Estimated by a model fitted to DFT

Q: What does surrogate HSE06 give for a complex of the Cr_i defect and As occupying one Si site at nearest-neighbour separation in diamond cubic Si?
A: The pair binding energy for a Fermi level at the valence band's top is -0.41 eV.

Task: estimate the surrogate HSE06 result for Zr in interstitial configuration carrying total charge +2 in BAs (zinc-blende).
Answer: migration barrier 2.62 eV

Q: What does surrogate HSE06 give for Sn on Zn's site next to interstitial N in zinc-blende ZnS?
A: The energy lowering upon pairing, Sn_Zn(+2) + N_i(0) → Sn_Zn–N_i(+2) is 0.32 eV.

Q: What does ML-HSE06 give for a complex of Ca on the Zr site and Sr replacing a Hf atom in Hf0.5Zr0.5O2 in hafnia's polar orthorhombic form, with Hf and Zr in alternate (001) planes (remark: shallow levels aren't counted)?
A: The energy of the -2/-4 transition above the valence band top is 1.74 eV.

Task: estimate the ML-estimated HSE06 result for scandium at a molybdenum site paired with a molybdenum vacancy in molybdenite (MoS2) (P63/mmc) (remark: shallow levels aren't counted).
Answer: transition level above valence band (-1/-2) 0.54 eV

Task: estimate the ML-estimated HSE06 result for Si at a site normally held by Cd and substitutional F on the Te site on neighbouring sites in cubic CdTe (remark: shallow levels aren't counted).
Answer: transition level for +1/-1 relative to the VBM 1.45 eV

Q: What does ML-predicted HSE06 hybrid DFT give for a complex of a vanadium interstitial defect and titanium on the indium site in indium phosphide (InP)?
A: The complex binding energy (isolated defects minus complex) for p-type limit, E_F = E_v is -0.63 eV.

Q: What does ML-predicted HSE06 give for C on O's site next to Sb on Ga's site in beta-Ga2O3 (C2/m)?
A: The binding energy of the +6 complex is -1.88 eV.

Q: What does estimated HSE06 give for the nearest-neighbour configuration of a single N atom replacing O and Cd on the Mg sublattice in periclase (MgO) (remark: shallow levels aren't counted)?
A: The +2/+1 charge-state transition energy above the VBM is 0.49 eV.

Task: estimate the surrogate HSE06 result for In at a Ti site paired with interstitial Ni in tetragonal SrTiO3 (remark: shallow levels aren't counted).
Answer: transition level above valence band (0/-1) 3 eV

Q: What does ML-estimated HSE06 give for the F_O-Zr_Be complex in wurtzite BeO?
A: The binding energy (positive if they attract) (between neutral defects) is 2.65 eV.

Task: estimate the ML-estimated HSE06 result for one Nb atom in place of a host Zr atom directly beside substitutional Ti on the Zr site in monoclinic ZrO2 (remark: shallow levels aren't counted).
Answer: -1/-2 level relative to the VBM 4.66 eV

Q: What does surrogate HSE06 give for Si-site I neighboring C-site vanadium in 4H-silicon carbide (No. 186)?
A: The pair binding energy (positive if bound) for I_Si′ + vanadium_C′ ⇌ (I_Si–vanadium_C)′′ is 1.7 eV.

Q: What does ML-HSE06 give for a complex of substitutional Be on the Hf sublattice and a N_i interstitial in monoclinic HfO2 (remark: shallow levels aren't counted)?
A: The 0/-1 ionization level above the VBM is 2.88 eV.

Task: estimate the estimated r2SCAN result for Ir-site Ag with an adjacent Ir vacancy in Ir (Fm-3m) (fcc).
Answer: migration barrier 2.5 eV

Task: estimate the ML-predicted HSE06 result for the Nb_Al-V_Al pair, q = -1 in Al2O3 (corundum).
Answer: diffusion barrier 2.74 eV

Q: What does ML-r2SCAN give for the interstitial He atom in Rh (fcc)?
A: The long-range migration barrier is 0.42 eV.

Task: estimate the surrogate r2SCAN result for interstitial nickel diffusion in SiGe (F-43m) (ordered zinc-blende, charge 0).
Answer: energy barrier for diffusion (excluding formation) 0.51 eV

Task: estimate the ML-HSE06 result for C on Ca's site next to a vacancy of Ca in fluorite CaF2.
Answer: reaction energy gain for C_Ca(+2) + v_Ca(+1) → C_Ca–v_Ca(+3) 0.44 eV

Q: What does estimated HSE06 give for a F atom at an interstitial site beside a Hf atom occupying a Ga site in wurtzite GaN (remark: shallow levels aren't counted)?
A: The +2/+1 thermodynamic level below the CBM is 2.99 eV.

Q: What does surrogate HSE06 give for one Ti atom in place of a host Ge atom in the first coordination shell of the P-on-Ge substitution in alpha-quartz GeO2 (remark: shallow levels aren't counted)?
A: The transition level above valence band (+1/-1) is 5.07 eV.

Task: estimate the surrogate HSE06 result for the -3 state of Mn(Zn) diffusing via V(Zn) in zinc-blende ZnSe.
Answer: diffusion barrier 1.41 eV

Task: estimate the ML-estimated HSE06 result for interstitial Re carrying total charge 0 in bulk hexagonal BN.
Answer: migration barrier 0.57 eV

Task: estimate the estimated HSE06 result for one Te atom in place of a host As atom immediately neighbouring the Li_i defect in zinc-blende GaAs.
Answer: fixed-charge binding energy (q = +2) -0.34 eV

Q: What does estimated HSE06 give for one Al atom in place of a host Zn atom next to the S-on-O substitution in InGaZnO4 (P2/m) (an ordered alloy) (remark: shallow levels aren't counted)?
A: The ε(+5/+3) referenced to the valence band edge is 0.23 eV.

Q: What does surrogate HSE06 give for the first-neighbour pair formed by Lu occupying one Y site and Hf at a site normally held by Y in C-type Y2O3?
A: The binding energy, neutral complex from neutral partners is 0.12 eV.

Q: What does ML-HSE06 give for the +1 state of Hf in interstitial configuration in Ge (diamond-cubic)?
A: The hopping barrier for long-range diffusion is 1.84 eV.

Q: What does estimated r2SCAN give for silicon hopping via vacancies in ZnTe (F-43m) (zinc-blende, on Zn's site, paired with a vacancy of Zn, charge 0)?
A: The hopping barrier for long-range diffusion is 1.8 eV.

Q: What does ML-HSE06 give for boron on the aluminum site paired with substitutional silicon on the oxygen sublattice in rhombohedral LaAlO3 (remark: shallow levels aren't counted)?
A: The E(+2/0) − E_VBM is 2.85 eV.

Task: estimate the ML-estimated HSE06 result for P on the In site paired with a vacancy on the Ga site in In0.5Ga0.5As, with In and Ga in alternate (001) planes (the real alloy is mostly random).
Answer: energy lowering upon pairing, P_In(+2) + v_Ga(-2) → P_In–v_Ga(0) 1.29 eV

Task: estimate the surrogate HSE06 result for the C-on-O substitution paired with Sc on the Si sublattice at nearest-neighbour distance in α-quartz SiO2 (P3221) (remark: shallow levels aren't counted).
Answer: (0/-1) level measured from the valence band maximum 4.32 eV

Task: estimate the ML-HSE06 result for the nearest-neighbour configuration of the F_i defect and S substituting for O in cubic In2O3.
Answer: defect-pair binding energy for S_O(0) + F_i(-1) → S_O–F_i(-1) 0.26 eV